Surrogate-model predictions

According to ML-HSE06, the F_N-Ta_Ga complex in wurtzite GaN has a binding energy (positive if they attract) (F_N(+2) + Ta_Ga(+2) → F_N–Ta_Ga(+4)) of -1.94 eV.
According to surrogate HSE06, the In_Zn-Zn_i complex in wurtzite ZnO has a charge-conserving binding energy for In_Zn(+1) + Zn_i(+2) + 2 e⁻ → In_Zn–Zn_i(+1) of -0.5 eV.
According to ML-estimated HSE06, the first-neighbour pair formed by a single K interstitial and an interstitial H atom in rutile SnO2 has a binding energy for H_i(+1) + K_i(+1) → H_i–K_i(+2) of -0.2 eV.
At the estimated HSE06 level, a Se_O substitution paired with Ta in place of one Si atom in HfSiO4 [I41/amd] shows a binding energy (attraction positive) for Se_O(+1) + Ta_Si(+1) → Se_O–Ta_Si(+2) of 0.07 eV.
According to ML-predicted DFT-HSE06, a pair made of a vanadium interstitial and a vanadium interstitial in monoclinic zirconium oxide [P21/c] has a complex binding energy for (vanadium_i–vanadium_i)⁶⁺ from vanadium_i³⁺ + vanadium_i³⁺ (> 0 is attractive) of -1.21 eV.
At the estimated HSE06 level, Co on interstitial sites, q = 0 in CaF2 (fluorite-type) shows a migration enthalpy of 1.09 eV.
At the surrogate HSE06 level, a single Sb atom replacing In directly beside Si at a site normally held by Ga in CuAu-type InGaAs2 (an ordered alloy) (remark: shallow levels aren't counted) shows a ε(+3/+1) − E_V of 0.57 eV.
According to ML-HSE06, the nearest-neighbour configuration of substitutional P on the Si site and one Cr atom in an interstitial position in diamond cubic Si [Fd-3m] has a charge-conserving binding energy for P_Si(+1) + Cr_i(0) + e⁻ → P_Si–Cr_i(0) of 0.16 eV.
According to estimated HSE06, substitutional P on the Hf site adjacent to Be substituting for Hf in m-HfO2 (remark: shallow levels aren't counted) has a transition level above valence band (+3/+2) of 0.13 eV.
At the estimated HSE06 level, the P_O-S_O complex in alpha-quartz SiO2 (remark: shallow levels aren't counted) shows an energy of the +1/0 transition above the valence band top of 3.67 eV.
According to ML-predicted HSE06, a complex of Cd in place of one Y atom and a P atom occupying an O site in C-type Y2O3 (remark: shallow levels aren't counted) has a E_C − ε(-1/-2) of 2.47 eV.
At the ML-predicted HSE06 level, S at an interstitial site directly beside the Ag-on-W substitution in bulk 2H-WS2 (remark: shallow levels aren't counted) shows a (0/-1) level measured from the valence band maximum of 0.41 eV.
At the ML-estimated HSE06 level, interstitial F next to interstitial H in HfZrO4 [Pc] (an ordered alloy) shows a binding energy (attraction positive) for F_i(-1) + H_i(+1) → F_i–H_i(0) of 0.51 eV.
At the estimated HSE06 level, interstitial N beside Ti in place of one Ge atom in germanium (remark: shallow levels aren't counted) shows a 0/-1 charge-state transition energy above the VBM of 0.5 eV.
According to estimated HSE06, a complex of the Zr-on-Al substitution and a single As atom replacing N at nearest-neighbour separation in wurtzite AlN [P63mc] has a binding energy (positive if they attract) (As_N(0) + Zr_Al(+1) → As_N–Zr_Al(+1)) of 0.13 eV.
At the ML-HSE06 level, a complex of magnesium replacing a lanthanum atom and a carbon atom at an interstitial site in hexagonal La2O3 (remark: shallow levels aren't counted) shows a +3/+1 level, VBM-referenced of 3.04 eV.
According to ML-predicted HSE06, a single In atom replacing Al in the first coordination shell of Li at a site normally held by Al in α-Al2O3 (remark: shallow levels aren't counted) has a location of ε(+2/+1) above the valence band edge of 0.14 eV.
At the surrogate HSE06 level, As(N) diffusing via V(N) [-1] in Si3N4 (β-phase) shows a diffusion barrier of 4.91 eV.
At the ML-predicted HSE06 level, P on the Si sublattice in the first coordination shell of an empty C lattice site in 4H-SiC shows a charge-conserving binding energy for P_Si(+1) + v_C(-2) → P_Si–v_C(-1) of 2.44 eV.
According to ML-predicted HSE06, Cl at a site normally held by N next to an empty Si lattice site in sinoite (Si2N2O) (remark: shallow levels aren't counted) has a transition level above valence band (+1/0) of 2.3 eV.
According to ML-estimated HSE06, the Mo_Al-Cr_i pair in rhombohedral perovskite LaAlO3 has a binding energy associated with Mo_Al(-1) + Cr_i(-1) → Mo_Al–Cr_i(-2) of 0.91 eV.
At the estimated HSE06 level, arsenic substituting for oxygen next to niobium in place of one magnesium atom in rock-salt MgO (remark: shallow levels aren't counted) shows a +2/+1 thermodynamic level (from VBM) of 3.06 eV.
At the estimated HSE06 level, a vacancy left by a missing S atom and a single Be interstitial side by side in bulk 2H-MoS2 shows a stabilization energy of the pair in v_S(-1) + Be_i(+1) → v_S–Be_i(0) of 2.46 eV.
At the surrogate HSE06 level, a nearest-neighbor pair of a Fe_i interstitial and an extra, interstitial Be atom in ZB InP shows a binding energy (positive if they attract) (between neutral defects) of 0.52 eV.
At the surrogate DFT-HSE06 level, a vanadium-for-Si substitution next to a P-for-Ge substitution in zinc-blende Si0.5Ge0.5 [F-43m] (atomically ordered alloy) shows a pair binding energy for (P_{Ge}–vanadium_{Si})^{+} formed from P_{Ge}^{+} + vanadium_{Si}^{0} (energy released on pairing) of 0.35 eV.
According to ML-r2SCAN, W interstitial in charge state +4 in CdTe (zinc-blende) has a kinetic barrier to long-range diffusion of 1.35 eV.
According to ML-predicted HSE06, Ca substituting for Ga next to interstitial Co in β-Ga2O3 has an energy gain upon Ca_Ga(0) + Co_i(+2) → Ca_Ga–Co_i(+2) of 0.56 eV.
According to ML-predicted DFT-r2SCAN, interstitial vanadium diffusion in GeO2 [P42/mnm, No. 136] (rutile, charge state +3) has a migration barrier of 1.1 eV.
According to surrogate HSE06, a C atom occupying an O site next to Sc on the Ti site in tetragonal SrTiO3 (remark: shallow levels aren't counted) has a (+5/+3) level measured from the valence band maximum of 1.97 eV.
At the ML-predicted HSE06 level, one Zr atom in place of a host Ga atom in the first coordination shell of Si on the Ga sublattice in zinc-blende GaAs shows a defect-pair binding energy for Si_Ga(+1) + Zr_Ga(+1) + 2 e⁻ → Si_Ga–Zr_Ga(0) of -0.22 eV.
According to ML-estimated r2SCAN, W in interstitial configuration in charge state +4 in rhombohedral LiTaO3 has a migration barrier of 2.84 eV.
According to ML-predicted HSE06, an empty Zn lattice site and As on the S sublattice on neighbouring sites in zinc-blende ZnS has an energy released by the reaction As_S(-1) + v_Zn(0) → As_S–v_Zn(-1) of 1.43 eV.